ML-DFT (r2SCAN) gives Ba2Y2GeTe3 (space group P3m1) a bulk modulus of 43.3 GPa.
ML-DFT (r2SCAN) gives K2Sn(BO3)2 (space group R-3m) (at 300 K) an isotopically pure lattice thermal conductivity of 4.1 W/(m K).
ML-DFT (r2SCAN) predicts that Al4Tl3ZnTcAg6 (space group Immm, #71) has a predicted band gap of 0.00 eV.
ML-r²SCAN+rVV10 with HSE06 band edges predicts that the Si3N4(10−10) (α-silicon nitride type)/Re(0001) interface has an electron barrier of 3.90 eV.